| Crystal | Symmetry | Method | Estimated VBM–CBM gap [eV] |
|---|---|---|---|
| ScZnC | P3m1 | ML-r²SCAN | 0.0 |
| Ca3 Cr1 O12 Te2 | Cmcm, No. 63 | ML-r²SCAN | 1.8 |